ML-r²SCAN+rVV10 with HSE06 band edges gives C2/c Ta2O5(111) on P3221 SiO2(10-10) a valence-band edge of Ta2O5 above that of SiO2 of 0.77 eV.
ML-hybrid DFT (HSE06) gives Ir9Sn7Ti2O33 in I23 a predicted VBM–CBM gap of 0.00 eV.
ML-r²SCAN, quasi-harmonic to first order predicts that Be3Mg2Ca4N6 in I4/mmm has a mean linear thermal expansion coefficient at 300 K from r2SCAN of 11.4 ppm/°C.
ML-r²SCAN+U+rVV10 predicts that LaMg3VIr6F41 in P1 has an effective mass of electrons of 33 m₀.
ML-r²SCAN+U+rVV10 predicts that TlRbO2 in P63/mmc has a shear modulus G of 34.4 GPa.
ML-DFT (r2SCAN) predicts that a (001)-oriented surface of FeLi3N2 in Pmma has a specific surface energy of 0.83 J/m².
ML-r²SCAN+U predicts that a (01-1)-oriented surface of Cr4Li2Si4O13 in P-1 has a specific surface energy of 0.78 J/m².
ML-DFT (r2SCAN) predicts that In4Cd6Ti3Ge3O24 in C2/c has a predicted VBM–CBM gap of 2.25 eV.